- monoclinic As2 H1 P3 Sc2 Si2 in P21, temperature: 300: ML-r2SCAN meta-GGA mean κ_lat at room temperature with no phonon–isotope scattering (r2SCAN phonon BTE) 8 W/m-K
- BaCaMgSbP in Cmc21, at 300 K: ML-r²SCAN+rVV10 phonon thermal conductivity of the isotopically pure crystal 2.6 W/m-K
- tetragonal Cs2 Mg1 Sn1 Te4 in I-42m: ML-r²SCAN+rVV10 mean κ_lat at room temperature with no phonon–isotope scattering (r2SCAN phonon BTE) 1.1 W/m-K
- rhombohedral Gd2 O10 Th2 U1 in R-3m, at 300 kelvin: ML-r2SCAN meta-GGA phonon thermal conductivity of the isotopically pure crystal 7 W/m-K